Machine-learning estimates, not calculations

ML-r²SCAN+rVV10 run on Pm-3m YMg(111) on Pm-3m TmMg(110) finished: ideal work of separation = 1.89 J/m2
ML-r²SCAN+rVV10 run on tetragonal CuAu (110)/face-centered cubic Al (110) interface finished: ideal work of separation = 2.65 J/m2
ML-r²SCAN+rVV10 run on cubic V3Sb (111)/CdI2-type PdTe2 (0001) interface finished: ideal work of separation = 2.94 J/m2
ML-r²SCAN+rVV10 run on hexagonal YGa2 (10-11)/tetragonal Zr3Te (101) interface finished: ideal work of separation = 2.3 J/m2
ML-r²SCAN+rVV10 run on Im-3m W(110) on P6422 TaSi2(10-11) finished: ideal work of separation = 4.55 J/m2
ML-r²SCAN+rVV10 run on hexagonal MoC (10-11)/orthorhombic HfSi2 (010) interface finished: ideal work of separation = 4.65 J/m2
ML-r²SCAN+rVV10 run on hexagonal WN (10-10)/orthorhombic YCuS2 (100) interface (remark: this method failed a lab check: work of separation) finished: ideal work of separation = 0.42 J/m2
ML-r²SCAN+rVV10 run on face-centered cubic Au (111)/rhombohedral RbLaSe2 (0001) interface (remark: this method failed a lab check: work of separation) finished: ideal work of separation = 0.36 J/m2